MoS<sub>2</sub> monolayer/Zr<sub>0.8</sub>B<sub>0.2</sub>O<sub>1.38</sub>N<sub>0.35</sub> interface by ML-r²SCAN with hybrid band edges (remark: a learned potential made the glass; this method failed a lab check) => electron barrier 1.64 eV
AgC<sub>3</sub>N<sub>4</sub>Br<sub>2</sub> (No. 33) by ML-r2SCAN meta-GGA (remark: without LO-TO splitting) => highest zone-center phonon frequency 2048 cm⁻¹